According to ML-r2SCAN+rVV10, Na<sub>2</sub>Cu(GeO<sub>3</sub>)<sub>2</sub>·3H<sub>2</sub>O [P2<sub>1</sub>/c] has a predicted electronic band gap of 1.85 eV.
At the ML-r2SCAN meta-GGA level, K<sub>2</sub>Ba<sub>3</sub>LiNiAs<sub>2</sub> [P-3m1] shows a predicted electronic band gap of 0.00 eV.
According to ML-r2SCAN meta-GGA, AuAs<sub>2</sub> [R-3c] has a predicted electronic band gap of 0.00 eV.
At the ML-r2SCAN+rVV10 level, NaPb<sub>2</sub>LaF<sub>8</sub> [P2/m] shows a predicted electronic band gap of 4.74 eV.
According to ML-r2SCAN meta-GGA, La<sub>2</sub>Pd<sub>4</sub>Pt<sub>2</sub>P [I4/mmm] has a predicted electronic band gap of 0.00 eV.
At the ML-r2SCAN meta-GGA level, LaNiAl4 [Pmma] shows a predicted electronic band gap of 0.00 eV.
According to ML-r2SCAN+rVV10, Mn2AuSbO6 [Pbam] has a predicted electronic band gap of 0.29 eV.
According to ML-r2SCAN meta-GGA, AgLa<sub>5</sub>Se<sub>8</sub> [I-4] has a predicted electronic band gap of 1.76 eV.